Machine-learning estimates, not calculations

Q: What does ML-estimated r2SCAN+rVV10 give for a film of Pnma Ni2Si(101) on I4_1/amd ScVO4(101) (remark: this method failed a lab check: work of separation)?
A: The separation work is 1.1 J m⁻².

Task: estimate the ML-estimated r2SCAN+rVV10 result for a film of P4/nmm ZrS(001) on I-4 Cu2ZnSnS4(100) (remark: this method failed a lab check: work of separation).
Answer: separation work 0.8 J m⁻²